Rough figures, taken from calculations and perturbed at random.

Approximate r²SCAN+rVV10 predicts the work of separation for I4/mmm TiAl3(101) on Fm-3m Mg2Sn(110) (remark: this method failed a lab check: work of separation) to be about 1.67 J/m².
For the work of separation of the Sr3GeO(100) [Pnma]/BaZrO3(110) [Pm-3m] interface, approximate r²SCAN+rVV10 yields about 0.8 J/m².
We consider the Sc3InN(100) [Pm-3m]/Ba2ZnBi2(010) [Ibam] interface (remark: this method failed a lab check: work of separation), for which the approximate r²SCAN+rVV10 work of separation is 0.73 J/m².
As for the YGe3(010) [Cmcm]/GaSb(100) [F-43m] interface (remark: this method failed a lab check: work of separation), the work of separation with approximate r²SCAN+rVV10 comes out at 1.6 J/m².
What does approximate r²SCAN+rVV10 give for the work of separation of P3121 Te(10-10) on Fm-3m LaP(100)? 0.78 J/m².
The short answer is that the approximate r²SCAN+rVV10 work of separation for the Li3NbO4(100) [I-43m]/TmOI(001) [P4/nmm] interface is about 0.1 J/m².
Next is the Li3PO4(110)–Co(0001) interface (remark: this method failed a lab check: a work of adhesion's change between two substrates), where approximate r²SCAN+rVV10 puts the work of separation at 0.77 J/m².
Our approximate r²SCAN+rVV10 estimate of the work of separation for the Ti3InN(111) [Pm-3m]/Sb2Te(0001) [P-3m1] interface is about 2.4 J/m².
The approximate r²SCAN+rVV10 functional places the work of separation for the α-cristobalite-type SiO2(001)–Ir(111) interface (remark: this method failed a lab check: a work of adhesion's change between two substrates) at 2.06 J/m².
The work of separation obtained with approximate r²SCAN+rVV10 for the GaAs(100) [F-43m]/Cu2ZnGeSe4(001) [I-42m] interface is 1.45 J/m².
At the approximate r²SCAN+rVV10 level, the work of separation for the Sm(0001) [P63/mmc]/LiTaO3(11-20) [R3c] interface (remark: this method failed a lab check: work of separation) is 2.67 J/m².
Using approximate r²SCAN+rVV10, we find that the work of separation for the V2AlC(0001) [P63/mmc]/ZnO(11-20) [P63mc] interface (remark: this method failed a lab check: work of separation) is 3.4 J/m².
Method: approximate r²SCAN+rVV10; property: work of separation; structure: the SnO(001)–Cr(110) interface (remark: this method failed its lab check); value: 1.83 J/m².
Based on approximate r²SCAN+rVV10, the work of separation for the Sc5Si3(10-10) [P63/mcm]/Si3N4(10-10) [P63/m] interface (remark: this method failed a lab check: work of separation) is estimated at about 4.20 J/m².
The work of separation obtained with approximate r²SCAN+rVV10 for the CaSb2O6(11-20) [P-31m]/TcP3(100) [Pnma] interface is about 2.96 J/m².
Modelling the TaN(10-11) [P-6m2]/PbCl2(001) [Pnma] interface (remark: this method failed a lab check: work of separation) with approximate r²SCAN+rVV10, one finds that the work of separation is about 2.14 J/m².
Approximate r²SCAN+rVV10 | the Mn3Ga(112) [I4/mmm]/SrAgP(10-12) [P63/mmc] interface (remark: this method failed a lab check: work of separation) | work of separation | 1.39 J/m²
Entry for the TiH2(101) [I4/mmm]/Ba2PdF6(111) [Cmce] interface (remark: this method failed a lab check: work of separation): approximate r²SCAN+rVV10 work of separation = about 0.47 J/m².
